Estimates, from a fitted model

compound | ML-estimated band-gap energy [electron-volts]
Pr3MoO6Cl3, 3.05
CrGeS3, 1.39
Cr2CuAsF9, 2.72
Bi0.99Na0.01FeTe3, 0.05
WS1.04Se0.96, 1.80
Li1.7Cu0.3ZnSnS4, 2.20
CsBaC3O3, 3.85
CsSiS3, 3.45
EuTlBr3 (Pnma, No. 62), 2.44
Co2PdS4, 0.42
NaNd(SO3)2, 5.56
Mo0.5Pb0.5Te0.55Se0.35S0.1, 0.40
Cd0.7Hg0.3Sb6S8I4 (P-1, No. 2), 1.82
RbI0.96O0.04, 5.15
Ba2V4(TeBr6)3, 1.58
Ba3Nb3ClO10, 3.40
Fe2AlP3O12 (P63/m), 3.17
Sb0.64Bi0.36SI (Pnma, No. 62), 1.69
Te0.75Bi2S2.25, 0.42
K2Pt3S4 (Fddd, No. 70), 1.87
Cs3Sb1.74Bi0.26Cl9, 2.86
Al6Cd3P8S20Se12, 2.85
CdInO2F, 3.41
Mo0.1W0.9O2, 1.03